Surrogate-model predictions

3C-SiC, Pt_{C}-P_{Si} complex / ML-estimated HSE / pairing energy for (P_{Si}–Pt_{C})⁺ from P_{Si}⁺ + Pt_{C}⁰ (energy released on pairing) 0.84 eV
wurtzite AlN, diffusion of interstitial vanadium, q=+3 / ML-estimated r²SCAN / migration barrier 2.16 eV
monoclinic HfO2, vanadium interstitial adjacent to the beryllium interstitial / surrogate HSE / pairing energy for Fermi level in the middle of the gap (energy released on pairing) -0.58 eV
wurtzite GaN (space group #186), Cu_{Ga}-C_{Ga} complex / estimated HSE (remark: shallow levels aren't counted) / (+/0) donor level above the valence band 0.68 eV
α-Al2O3 (space group #167), Be_{i}-Se_{O} complex / ML-predicted HSE (remark: shallow levels aren't counted) / (4+/3+) transition level above the valence band 0.84 eV
hcp Ru, diffusion of ruthenium-site lithium via ruthenium vacancies / estimated r²SCAN / migration barrier 1.98 eV
rhombohedral LaAlO3 (space group R-3c), Re on La's site next to Si on O's site / ML-estimated HSE / pairing energy for (Re_{La}–Si_{O})⁶⁺ from Re_{La}²⁺ + Si_{O}⁴⁺ (energy released on pairing) 0.37 eV
bixbyite In2O3, Co_{i}-C_{O} complex / ML-predicted HSE (remark: shallow levels aren't counted) / (8+/7+) transition level below the conduction band 1.74 eV
cuprite Cu2O, diffusion of interstitial tantalum, q=+2 / estimated r²SCAN / migration barrier 1.03 eV
diamond cubic Si (space group Fd-3m), As on Si's site next to interstitial Cu / surrogate HSE (remark: shallow levels aren't counted) / (2+/+) double donor level above the valence band 0.57 eV
beta-Ga2O3 (space group #12), Se_{O}-Sc_{Ga} complex / ML-predicted HSE (remark: shallow levels aren't counted) / (2+/0) transition level above the valence band 1.51 eV
sinoite (Si2N2O), Na_{i}-F_{O} complex / ML-predicted HSE (remark: shallow levels aren't counted) / (0/2-) transition level below the conduction band 0.5 eV
α-quartz GeO2 (space group #152), V_{Ge}-Cd_{Ge} complex / ML-HSE (remark: shallow levels aren't counted) / (2-/4-) transition level above the valence band 4.88 eV
2H-MoS2 (space group #194), N_{S}-C_{Mo} complex / ML-HSE / pairing energy for (C_{Mo}–N_{S})⁰ from C_{Mo}⁰ + N_{S}⁰ (energy released on pairing) 0.31 eV
β-Si3N4, diffusion of interstitial carbon, q=+2 / surrogate r²SCAN / migration barrier 1 eV
hexagonal La2O3, O_{i}-P_{O} complex / ML-predicted HSE (remark: shallow levels aren't counted) / (+/-) transition level above the valence band 3.02 eV